Crystal  Space group  Theory  Elastic stiffness C13 [GPa]
Fe6CuAu  Cmmm  ML-r2SCAN meta-GGA  128